Surrogate-model predictions

Within ML-estimated r2SCAN+rVV10, a Cu2GeTe3(010)/LaMg3(110) stack is found to have an interface separation energy of 1.56 J/m².
Within ML-estimated r2SCAN+rVV10, a Ge(100)/Rb2O(110) stack is found to have an interface separation energy of 1.49 J/m².
Within ML-estimated r2SCAN+rVV10, a Ho(0001)/Mg3Nb6O11(0001) stack (remark: this method failed a lab check: work of separation) is found to have an interface separation energy of 2.6 J/m².
Within ML-estimated r2SCAN+rVV10, Im-3m Ta(110) on I-42m Cu2ZnGeS4(001) (remark: this method failed a lab check: work of separation) is found to have an interface separation energy of 2.95 J/m².
Within ML-estimated r2SCAN+rVV10, Immm Rb2PtS2(001) on P-421m AgYTe2(001) is found to have an interface separation energy of 0.38 J/m².
Within ML-estimated r2SCAN+rVV10, a WC(10-10)/ZrCoBi(100) stack (remark: this method failed a lab check: work of separation) is found to have an interface separation energy of 3.53 J/m².
a TaMoN(001)/CsN3(112) stack was studied in ML-estimated r2SCAN+rVV10 (remark: this method failed a lab check: work of separation), where its interface separation energy equals 1.05 J/m².
Sc(0001) deposited on GeO2(110) (rutile type) was studied in ML-estimated r2SCAN+rVV10 (remark: this method failed a lab check: a work of adhesion's change between two substrates), where its work of interfacial separation per unit area equals 3.59 J/m².